Approximate values: calculated results with some random noise added.

The approximate HSE value of the three-dimensional migration energy for La interstitial migration in SrTiO3 (I4/mcm, tetragonal, tetragonal, triply positive) (remark: In r2SCAN a form with the displaced host atom further from the guest, or the host further rearranged, lies up to 0.8 eV below the lowest compact form) is about 1.5 eV.
Turning to diffusion of As-site S via As vacancies in GaAs (doubly negative), the approximate HSE three-dimensional migration energy amounts to about 2.98 eV.
Checked the approximate r²SCAN migration energy barrier E_m parallel to the (0 0 1) plane for Zn interstitial migration in SiC (P6_3mc, hexagonal, 4H, doubly positive) and got 1.29 eV.
For reference, the approximate HSE migration barrier along [0 0 1] for diffusion of Ge-site La via Ge vacancies in GeO2 (P4_2/mnm, tetragonal, rutile, net charge -5) is 2.73 eV.
In the case of diffusion of La-site Fe via La vacancies in La2O3 (P-3m1, trigonal, hexagonal, triply negative, unpaired electrons: 5), the migration energy barrier E_m parallel to the (0 0 1) plane from approximate HSE is 1.61 eV.
For As interstitial migration in GeO2 (P4_2/mnm, tetragonal, rutile, net charge +5), approximate r²SCAN gives the migration barrier along [1 0 0] as 1.14 eV.
What does approximate r²SCAN give for the three-dimensional migration energy of Mn migration by the interstitial mechanism in GaSb (F-43m, zinc-blende, charge +1, unpaired electrons: 4)? about 0.52 eV.
When Ga interstitial migration in SiC (P6_3mc, hexagonal, 4H, triply positive) is treated with approximate HSE, the migration energy barrier E_m parallel to the (0 0 1) plane is about 1.55 eV.
